Estimates for ideal, clean interfaces

hexagonal MoC(10-10) grown on cubic CsCl(100); surrogate r²SCAN+rVV10 (remark: this method failed a lab check: work of separation); interfacial work of separation: 0.4 J/m²
orthorhombic MoO3(100) grown on cubic BeSe(110); surrogate r²SCAN+rVV10; interfacial work of separation: 0.6 J/m²
tetragonal Ti5Si4(101) grown on hexagonal TiB2(10-12); surrogate r²SCAN+rVV10; interfacial work of separation: 4.1 J/m²
trigonal CaZn2P2(0001) grown on trigonal Pr2O2S(0001); surrogate r²SCAN+rVV10; interfacial work of separation: 1.5 J/m²